Surrogate-model predictions

Calculations on a copper (111)/RbO (011) stack with ML-estimated r2SCAN+rVV10 (remark: this method failed a lab check: work of separation) yield a work of separation per unit area of 0.5 J/m².

Calculations on an YGe (111)/potassium hexachloroplatinate (110) stack with ML-estimated r2SCAN+rVV10 (remark: this method failed a lab check: work of separation) yield a work of separation per unit area of 1.4 J/m².

With ML-estimated r2SCAN+rVV10, we obtain for a cobalt disilicide (111)/molybdenum phosphide (10$\bar{1}$1) stack a work of separation per unit area of 3.1 J/m².

With ML-estimated r2SCAN+rVV10, we obtain for a tantalum dioxide (110)/magnesium iodide (0001) stack (remark: this method failed a lab check: work of separation) a work of separation per unit area of 0.3 J/m².

With ML-estimated r2SCAN+rVV10, we obtain for titanium nitride (001)/Ga-terminated Ti$_2$GaC (0001) (211 MAX structure) (remark: this method has passed no lab check, and failed one on pairs that react) an interface separation energy of 1.4 J/m².

Calculations on a rubidium calcium fluoride (100)/tin disulfide (0001) stack with ML-estimated r2SCAN+rVV10 yield a work of separation per unit area of 0.3 J/m².

Calculations on a MnIr (112)/magnesium (0001) stack with ML-estimated r2SCAN+rVV10 yield a work of separation per unit area of 2.9 J/m².

Calculations on a scandium digermanide (021)/molybdenum (110) stack with ML-estimated r2SCAN+rVV10 yield a work of separation per unit area of 3.5 J/m².

With ML-estimated r2SCAN+rVV10, we obtain for cerium (111)/Si-terminated lanthanum oxyorthosilicate (010) (X1 oxyorthosilicate structure) (remark: this method failed a lab check: a work of adhesion's change between two substrates) an interface separation energy of 1.3 J/m².

Calculations on a BaAg$_5$ (0001)/magnesium bromide (0001) stack with ML-estimated r2SCAN+rVV10 (remark: this method failed a lab check: work of separation) yield a work of separation per unit area of 0.4 J/m².

Calculations on a V$_3$B$_4$ (001)/germanium (110) stack with ML-estimated r2SCAN+rVV10 (remark: this method failed a lab check: work of separation) yield a work of separation per unit area of 3.8 J/m².

With ML-estimated r2SCAN+rVV10, we obtain for a NdCd (110)/dicobalt boride (101) stack a work of separation per unit area of 3.2 J/m².